Machine-learning estimates, not calculations

Formula & Space group & System & Theory & Migration barrier [eV] \\
\hline
α-quartz germanium oxide & P3$_{1}$21, #152 & selenium–vacancy pair moving on the oxygen sublattice, +2 charge state & ML-predicted HSE06 hybrid DFT & 3.05 \\
4H-carborundum & P6$_{3}$mc, #186 & strontium–vacancy pair moving on the carbon sublattice, -4 charge state & surrogate r2SCAN meta-GGA & 4.07 \\
tetragonal zirconium oxide & P4$_{2}$/nmc, #137 & silver diffusing interstitially, +2 charge state & ML-r2SCAN meta-GGA & 1.95 \\
W (wolfram) & - & nitrogen–vacancy pair moving on the tungsten sublattice & ML-predicted r2SCAN meta-GGA & 1.91 \\
InGaZnO4 & P2/m & Bi migration by the interstitial mechanism, ordered crystalline, charge +3 & estimated r2SCAN meta-GGA & 1.58 \\
ZnSe & F-43m & Hf migration by the interstitial mechanism, zinc-blende, charge +4 & ML-HSE06 hybrid DFT & 1.82 \\
rhombohedral yttrium oxide fluoride & R$\bar{3}$m, #166 & calcium diffusing interstitially, +2 charge state & ML-predicted r2SCAN meta-GGA & 1.72 \\
LaAlO3 & R-3c & Fe migration by the interstitial mechanism, rhombohedral, charge +3 & ML-estimated r2SCAN meta-GGA & 2.22 \\
fluorite-type nickel disilicide & Fm$\bar{3}$m, #225 & barium–vacancy pair moving on the silicon sublattice & ML-estimated r2SCAN meta-GGA & 2.23 \\
bixbyite scandium(III) oxide & Ia$\bar{3}$, #206 & tungsten diffusing interstitially, +2 charge state & estimated r2SCAN meta-GGA & 2.31 \\
rock-salt titanium monocarbide & Fm$\bar{3}$m, #225 & oxygen–vacancy pair moving on the titanium sublattice & ML-estimated r2SCAN meta-GGA & 5.22 \\
rhombohedral lithium metatantalate & R3c, #161 & arsenic diffusing interstitially, +1 charge state & ML-predicted r2SCAN meta-GGA & 0.91 \\
anatase titania & I4$_{1}$/amd, #141 & tantalum–vacancy pair moving on the titanium sublattice, -3 charge state & ML-predicted HSE06 hybrid DFT & 2.91 \\
hexagonal lanthanum(III) oxide & P$\bar{3}$m1, #164 & zirconium diffusing interstitially, +2 charge state & surrogate r2SCAN meta-GGA & 1.62 \\
GaAs (gallium(III) arsenide) & - & iron–vacancy pair moving on the gallium sublattice, -1 charge state & ML-estimated r2SCAN meta-GGA & 2.12 \\
wurtzite beryllia & P6$_{3}$mc, #186 & boron diffusing interstitially, +1 charge state & ML-r2SCAN meta-GGA & 1.26 \\